Surrogate-model predictions

estimated HSE06 predicts that phosphorus in place of one silicon atom paired with an iron interstitial in 4H-SiC (remark: shallow levels aren't counted) has a location of ε(+1/0) above the valence band edge of 3.08 eV.

surrogate HSE06 predicts that a nearest-neighbor pair of Zn substituting for Al and Fe substituting for Al in wurtzite AlN (remark: shallow levels aren't counted) has a thermodynamic charge transition level (0/-1) from the valence band of 1.15 eV.

ML-estimated HSE06 predicts that a complex of La at an Al site and substitutional S on the O sublattice in α-Al2O3 (remark: shallow levels aren't counted) has a +4/+2 level, VBM-referenced of 0.86 eV.

estimated HSE06 predicts that a complex of Sn substituting for C and the Si-on-C substitution at nearest-neighbour separation in diamond (remark: shallow levels aren't counted) has a +1/0 thermodynamic level (from VBM) of 1.18 eV.